{"formula": "amorphous SiO2–HfO2 dielectric stack incorporating a layer of Ba–Yb–O with cation fractions of 50% Ba and 50% Yb", "xc": "ML-r2SCAN meta-GGA", "remark": "a learned potential made the glass; this method failed a lab check; the HfO2 is largely crystalline", "ΔVth [V]": -0.917}
{"formula": "amorphous SiO2–HfO2 dielectric stack incorporating a layer of Ge–W–O with cation fractions of 50% Ge and 50% W", "xc": "ML-r2SCAN meta-GGA", "remark": "a learned potential made the glass; this method failed a lab check; the HfO2 is largely crystalline", "ΔVth [V]": -0.198}